1. Pt<sub>3</sub>Ge<sub>2</sub>(150) surface in Cmcm: ML-r2SCAN meta-GGA surface energy 1.08 J/m^2
2. AgIn<sub>3</sub>P<sub>2</sub>Se<sub>2</sub> in P-4m2: ML-r2SCAN+rVV10, quasi-harmonic to first order average linear CTE at room temperature (r2SCAN) 3.2 ppm/K
3. Rb<sub>3</sub>ReClF<sub>6</sub> in P2<sub>1</sub>: ML-r2SCAN meta-GGA ΔE<sub>f</sub> -2.67 eV per atom
4. Ga3AsSe3 in Pmn21: ML-r2SCAN+rVV10 average lattice thermal conductivity κ<sub>L</sub> at room temperature without isotope scattering (Boltzmann transport equation, r2SCAN) 7.7 W m-1 K-1
5. cubic ZnS(110) on a trigonal BaZnO<sub>2</sub>(01-12) substrate: ML-r2SCAN+rVV10 (remark: this method failed a lab check) interfacial work of separation 1.22 J/m^2
6. RaCa<sub>5</sub>Zn<sub>3</sub>O<sub>9</sub> in P-3m1: ML-r2SCAN meta-GGA bulk modulus B 110 GPa
7. Ge/Si<sub>0.71875</sub>Ge<sub>0.21875</sub>Sn<sub>0.0625</sub>, coherently strained to (110)-oriented Si<sub>0.8125</sub>Ge<sub>0.1875</sub>: ML-HSE06 + SOC (remark: this method failed a lab check) valence band offset ΔE<sub>v</sub> (positive if lower in Si<sub>0.71875</sub>Ge<sub>0.21875</sub>Sn<sub>0.0625</sub>) 0.59 eV
8. Ti<sub>4</sub>BiSb<sub>2</sub>P<sub>5</sub>(151) surface in Cmmm: ML-r2SCAN+rVV10 surface energy 0.83 J/m^2
9. Ca<sub>2</sub>Co<sub>3</sub>YGe<sub>4</sub> in P-4m2: ML-r2SCAN meta-GGA Drude plasma frequency 2.36 eV
10. BaTi<sub>0.25</sub>Hf<sub>0.75</sub>O<sub>3</sub>/SrTi<sub>0.5</sub>Hf<sub>0.5</sub>O<sub>3</sub>, coherently strained to (001)-oriented YInO<sub>3</sub>: an ML model of a dielectric-dependent hybrid + SOC (remark: this method failed a lab check) conduction band offset ΔE<sub>c</sub> (positive if lower in BaHf<sub>0.75</sub>Ti<sub>0.25</sub>O<sub>3</sub>) 0.20 eV
11. In<sub>4</sub>P<sub>6</sub>N<sub>12</sub>Te in P3m1: ML-r2SCAN meta-GGA static ε<sub>r</sub> 15.0
12. LiZn<sub>2</sub>BiTe<sub>4</sub> in I-42m, neutral tellurium-site vacancy (V<sub>Te</sub>), at the Te-rich extreme: ML-r2SCAN+rVV10 ΔE<sub>f</sub> 1.99 eV
13. ZrCu5 on InP(110): ML-r2SCAN meta-GGA interface energy 0.37 J/m^2
14. Al0.125Ga0.875As/Al0.125Ga0.875P on GaAs(110): ML-HSE06 + SOC (remark: this method failed a lab check) valence band offset ΔE<sub>v</sub> (positive if lower in Al<sub>0.125</sub>Ga<sub>0.875</sub>P) 0.34 eV
15. KLiZnSe2 in I-4m2: ML-HSE06 hybrid DFT predicted bandgap 2.86 eV
16. Sr2ScO4 in I41/acd, (001) surface: ML-r2SCAN meta-GGA energy of fluorine adsorption with the regularized-restored SCAN (r²SCAN) functional 0.27 eV
17. YZr2Sc3In2Fe in Amm2: ML-r2SCAN meta-GGA bulk modulus B 75 GPa
18. KMgF<sub>3</sub>(110) with a Ga(010) overlayer: ML-r2SCAN+rVV10 with HSE06 band edges n-type barrier height 3.31 eV
19. BaLa<sub>2</sub>O<sub>4</sub> in Pnma: ML-r2SCAN+U (remark: without LO-TO splitting) highest-frequency Γ mode without LO–TO splitting 537 cm⁻¹
20. W2V2CH2 in Pbam, (121) surface: ML-r2SCAN meta-GGA WF 4.36 eV
21. SnS monolayer contacted by TiN(100): ML-r2SCAN+rVV10 ideal work of separation (unrelaxed) 0.74 J/m^2
22. a-SiO<sub>2</sub>/titanium oxide/a-HfO<sub>2</sub> heterostructure with an interlayer cation sheet density of 10.9×10¹⁴ cm⁻²: ML-r2SCAN meta-GGA (remark: a learned potential made the glass; this method failed a lab check; the HfO2 is largely crystalline) threshold voltage shift -0.090 V
23. TiAl3 on Ga2AsP(001): ML-r2SCAN meta-GGA interface energy 0.87 J/m^2
24. CoSc(BO<sub>3</sub>)<sub>2</sub> in R-3: ML-r2SCAN+U m<sub>e</sub>* 3.1 m_e